These calculated values have been blurred a little, so none is exact.

In the approximate r2SCAN description of W migration by the vacancy mechanism in Ag (Fm-3m, fcc, on Ag's site, paired with a vacancy of Ag) (remark: The lowest form has the vacancy as far from the guest as the definition allows, so they may repel, and be kept together only by the definition), the energy of vacancy formation is 0.90 eV.
For Pd migration by the vacancy mechanism in Rh (Fm-3m, fcc, on Rh's site, paired with a vacancy of Rh), the energy of vacancy formation expected from approximate r2SCAN is 2.1 eV.
The short answer is that the approximate r2SCAN energy of vacancy formation for the Si–vacancy pair moving on the Pt sublattice in Pt (platinum) (remark: The final single points moved r2SCAN's barrier by -0.10 eV, so it depends on the k-points, or on which electronic state a run finds) is about 0.6 eV.
For vanadium migration by the vacancy mechanism in Nb (Im-3m, bcc, on Nb's site, paired with a vacancy of Nb), approximate r2SCAN gives the energy of vacancy formation as 2.82 eV.
For the Mo–vacancy pair moving on the W sublattice in W (tungsten), we find the approximate r2SCAN energy of vacancy formation to be 3.5 eV.
The approximate r2SCAN functional places the energy of vacancy formation for the Cr–vacancy pair moving on the Nb sublattice in Nb (niobium) at 2.28 eV.
Within approximate r2SCAN, the energy of vacancy formation for vanadium migration by the vacancy mechanism in Ti (P63/mmc, hcp, on Ti's site, paired with a vacancy of Ti) (remark: The search reached its limit of time before it had tried every likely hop, so a lower path is likelier than usual) comes to 1.8 eV.
The entry for the Ta–vacancy pair moving on the Al sublattice in Al (aluminum) records the approximate r2SCAN energy of vacancy formation as 0.18 eV.
[approximate r2SCAN] The energy of vacancy formation for Ag migration by the vacancy mechanism in Au (Fm-3m, fcc, on Au's site, paired with a vacancy of Au) is 0.01 eV.
Approximate r2SCAN predicts the energy of vacancy formation for the Cu–vacancy pair moving on the Nb sublattice in Nb (niobium) to be 2.88 eV.
The approximate r2SCAN functional places the energy of vacancy formation for Mg migration by the vacancy mechanism in Al (Fm-3m, fcc, on Al's site, paired with a vacancy of Al) at 0.99 eV.
The value we adopt for the approximate r2SCAN energy of vacancy formation of the Co–vacancy pair moving on the Cu sublattice in Cu (copper) is about 0.95 eV.
With exchange and correlation described by approximate r2SCAN, the energy of vacancy formation for the Ta–vacancy pair moving on the Au sublattice in Au (gold) is about 0.56 eV.
Our approximate r2SCAN estimate of the energy of vacancy formation for the Zr–vacancy pair moving on the Ag sublattice in Ag (silver) is about 1.4 eV.
The predicted energy of vacancy formation for the Ni–vacancy pair moving on the Rh sublattice in Rh (rhodium), using approximate r2SCAN, is about 1.08 eV.
The approximate r2SCAN functional places the energy of vacancy formation for the Mg–vacancy pair moving on the Al sublattice in Al (aluminum) at 0.64 eV.
The approximate r2SCAN number for the energy of vacancy formation of the Pd–vacancy pair moving on the Ir sublattice in Ir (iridium) is 1.5 eV.
What does approximate r2SCAN give for the energy of vacancy formation of the Mo–vacancy pair moving on the Pt sublattice in Pt (platinum)? 0.23 eV.
